| Crystal | Symmetry | Functional | Excess of the least direct gap over the band gap by DD-r2SCANH [eV] |
|---|---|---|---|
| Ti6Co6Ge3BTe4 | Cc | ML-DD-r²SCANH with spin-orbit coupling | 0.07 |
| NpB2O6 | C2, #5 | ML-DD-r²SCANH with spin-orbit coupling | 0.15 |
| MgYb2O4 | Cmcm, #63 | ML-DD-r²SCANH | 0.06 |
| AsON9 | P21/c | ML-DD-r²SCANH | 0.03 |
| C10H11ClN2O2S | P-1, #2 | ML-DD-r²SCANH with spin-orbit coupling | 0.05 |
| LiTl5Ag4S10 | Pc | ML-DD-r²SCANH with spin-orbit coupling | 0.00 |
| NbO(AsO4) | P21/c | ML-DD-r²SCANH with spin-orbit coupling | 0.02 |
| LiMg2InS4 | P2/m, #10 | ML-DD-r²SCANH with spin-orbit coupling | 0.06 |